Neural-network predictions for possibly hypothetical materials (not first-principles results)

Formula & Symmetry & System & Theory & Deepest defect transition level, from the nearer of the VBM and CBM [eV] \\
\hline
tetragonal GeS$_2$ & I4$_1$/amd, no. 141 & interstitial S (S$_{i}$) & ML-r²SCAN, against HSE06's band edges & 0.80 \\